Estimated by a model fitted to DFT

## ordered zinc-blende InGaAs2, aluminum hopping between interstitial positions, +1 charge state
surrogate DFT-HSE06 results
migration barrier: 0.95 eV

## beta-Si3N4 (space group P63/m), H_i-Zr_Si complex
surrogate DFT-HSE06 results
remark: shallow levels aren't counted
(−2/−3) charge transition level below the CBM: 0.24 eV

## ceria (CeO2), Sr_Ce-F_O complex
estimated DFT-HSE06 results
remark: shallow levels aren't counted
(+1/−1) charge transition level above the VBM: 0.78 eV

## alpha-GaN, Ga_i-C_Ga complex
surrogate DFT-HSE06 results
Eb for EF = Ev + Eg/2 (isolated defects minus complex): 2.47 eV

## HfZrO4 (space group Pc), Fe_i-B_Zr complex, an ordered alloy
surrogate DFT-HSE06 results
remark: shallow levels aren't counted
(−1/−2) charge transition level above the VBM: 5.15 eV

## 2H-WSe2 (space group P63/mmc), Nb on W's site next to interstitial Mn
ML-DFT-HSE06 results
Eb for (Nb_W-Mn_i)[+2] formed from Nb_W[−1] + Mn_i[+3] (isolated defects minus complex): 1.34 eV

## molybdenite (MoS2) (space group P63/mmc), H_i-Ga_Mo complex
ML-estimated DFT-HSE06 results
remark: shallow levels aren't counted
(−1/−2) charge transition level below the CBM: 0.57 eV

## zircon-type ZrSiO4, Sc_Zr-La_Zr complex
ML-predicted DFT-HSE06 results
remark: shallow levels aren't counted
(0/−1) charge transition level above the VBM: 0.7 eV